{"compound": "B₆O₁₅W₄", "space_group": "No. 160", "method": "ML-r²SCAN+U", "electron effective mass m* [m_e]": 4.5}
{"compound": "ZnCr2TeSe2S", "space_group": "Pc", "method": "ML-r²SCAN", "electron effective mass m* [m_e]": 1.19}
{"compound": "MoN₂OSr", "space_group": "No. 26", "method": "ML-r²SCAN", "electron effective mass m* [m_e]": 0.84}
{"compound": "GaSiAsO5", "space_group": "P1", "method": "ML-r²SCAN+rVV10", "electron effective mass m* [m_e]": 1.41}